Surrogate-model predictions

{"formula": "B2 TbMg(100)/C15 LuIr₂(110)", "xc": "estimated r2SCAN+rVV10", "work of separation [J/m²]": 3.9}
{"formula": "orthorhombic divanadium carbide (010)/L10 NbIr(101)", "xc": "estimated r2SCAN+rVV10", "work of separation [J/m²]": 5.18}